{"formula": "Nb3Ir4Al", "sg": "#123", "xc": "ML-r²SCAN, quasi-harmonic to first order", "α_V/3 at 300 K (r2SCAN) [10⁻⁶/K]": 7.4}
{"formula": "Cu2SnTe3 (010) [Imm2]/ZnSe (110) [F-43m] stack, fit 2", "xc": "ML-r²SCAN+rVV10 with HSE06 band edges", "remark": "this method failed a lab check", "Schottky barrier Φ_n [eV]": 1.01}
{"formula": "Sr2YGa3Si4B3", "sg": "#164", "xc": "ML-GGA-PBEsol", "electron-phonon resistivity at 300 K [μΩ·cm]": 24.7}
{"formula": "LaBrSnO6", "sg": "#11", "xc": "ML-r²SCAN", "predicted VBM–CBM gap [eV]": 3.02}
{"formula": "KBi2CuS4", "sg": "#36", "case": "substitutional Mg on the Cu site (Mg_Cu), at the defect's most favorable μ limit", "xc": "ML-r²SCAN with HSE06 band edges", "remark": "further charges may be stable", "formation energy with the Fermi level at midgap [eV]": 0.39}
{"formula": "Pd3B on an InAlP2 (110) substrate", "xc": "ML-r²SCAN", "interface energy per unit area [J/m2]": 0.21}
{"formula": "Ni (111) bonded to NbB (010)", "xc": "ML-r²SCAN+rVV10", "remark": "this method failed a lab check", "separation work [J/m2]": 4.66}
{"formula": "Gd3GeSi", "sg": "#65", "case": "(021) surface plane", "xc": "ML-r²SCAN", "vacuum work function [eV]": 3.25}
{"formula": "crystalline HfTa electrode on a-ZrO2", "xc": "ML-r²SCAN", "remark": "a learned potential made the glass; this method failed a lab check", "effective work function (EWF) [eV]": 3.63}
{"formula": "V3Pd on a GaP (110) substrate", "xc": "ML-r²SCAN", "interface energy per unit area [J/m2]": 0.36}
{"formula": "amorphous Si–Mg–Y–O (26 at.% Si, 9.2 at.% Mg, 1.5 at.% Y and 63.4 at.% O)", "xc": "ML-HSE", "remark": "a learned potential made the glass", "predicted electronic gap counting tail states [eV]": 5.63}
{"formula": "HgPbP14", "sg": "#62", "case": "interstitial H atom (H_i), at the defect's most favorable μ limit", "xc": "ML-r²SCAN with HSE06 band edges", "remark": "further charges may be stable", "formation energy with the Fermi level at midgap [eV]": 1.08}
{"formula": "BaMgPb4S7", "sg": "P1", "xc": "ML-r²SCAN", "total (electronic + ionic) dielectric constant": 37.5}
{"formula": "Sr2MgBi2", "sg": "#36", "case": "(130) surface plane", "xc": "ML-r²SCAN+rVV10", "ionisation energy [eV]": 3.53}
{"formula": "I4/mmm In(101) on R-3c Fe2O3(10-11)", "xc": "ML-r²SCAN+rVV10", "remark": "this method failed a lab check", "ideal work of separation (W_sep) [J/m2]": 1.19}
{"formula": "amorphous Al–Ge–O–N (20.2 at.% Al, 20.2 at.% Ge, 37.6 at.% O and 22.1 at.% N)", "xc": "an ML model of a learned potential", "volumetric mass density [g/cm3]": 3.57}
{"formula": "Fr2CoF6", "sg": "#225", "case": "(211) surface plane, from the bulk band edges", "xc": "ML-HSE", "ionisation energy [eV]": 9.25}
{"formula": "monoclinic PdSeO₃ (palladium selenite)", "sg": "P2₁/m", "case": "substitutional Nd impurity at the Pd site", "xc": "ML-r²SCAN+rVV10 with HSE06 band edges", "remark": "further charges may be stable; 4f levels left out", "trap level E_t − E_v (0/+) [eV]": 1.78}
{"formula": "Sr7La3Cu3As6P4", "sg": "#25", "xc": "ML-r²SCAN+rVV10", "modulus of rigidity [GPa]": 37.6}
{"formula": "ordered BaTe0.25Se0.5S0.25", "sg": "#74", "xc": "ML-r²SCAN+rVV10", "bulk modulus B_0 [GPa]": 39.5}
{"formula": "amorphous ZrTiCoTa (atomic ratio Zr:Ti:Co:Ta = 51:18:16:15)", "xc": "ML-r²SCAN", "remark": "a learned potential made the glass", "energy of formation [eV/atom]": 0.06}
{"formula": "AuTa8S8", "sg": "Pnma", "case": "S migration by the interstitial mechanism, path: the easiest", "xc": "ML-r²SCAN on a learned potential's paths", "migration barrier E_m [eV]": 1.14}
{"formula": "ZnS0.6875Te0.3125/Si0.5Ge0.5 on GaAs(001)", "xc": "ML-HSE06 + SOC", "remark": "this method failed a lab check", "valence band discontinuity ΔE_v (positive if higher in ZnS0.6875Te0.3125) [eV]": -0.78}
{"formula": "CaGa9Sn3C3", "sg": "#225", "xc": "ML-r²SCAN", "remark": "without LO-TO splitting", "top zone-centre optical mode [cm^-1]": 634}
{"formula": "PtTl2", "sg": "#8", "xc": "ML-r²SCAN+rVV10", "E_form [eV/atom]": -0.13}
{"formula": "Ni2ZrO4", "sg": "Cccm", "xc": "ML-DD-RSH-CAM with spin-orbit coupling", "predicted VBM–CBM gap [eV]": 4.87}
{"formula": "amorphous Sr0.9Pr0.1O2 on 4H-SiC", "xc": "ML-r²SCAN with hybrid band edges", "remark": "a learned potential made the glass; this method failed a lab check; 4f levels left out", "conduction band discontinuity ΔE_c (positive if higher in Sr0.9Pr0.1O2) [eV]": -0.20}
{"formula": "RbTlBr4", "sg": "#88", "case": "(118) surface plane", "xc": "ML-r²SCAN+rVV10", "ionisation energy [eV]": 7.07}
{"formula": "Lu4USb2H2O15", "sg": "P4", "xc": "ML-r²SCAN", "ε_∞": 4.19}
{"formula": "LaAsS3", "sg": "Ama2", "xc": "ML-HSE", "ε_∞": 5.91}
{"formula": "Mg4NiO5", "sg": "Fdd2", "xc": "ML-r²SCAN+U", "predicted VBM–CBM gap [eV]": 3.67}
{"formula": "ordered Cs0.5Li0.5AgS", "sg": "#12", "xc": "ML-HSE", "predicted VBM–CBM gap [eV]": 2.70}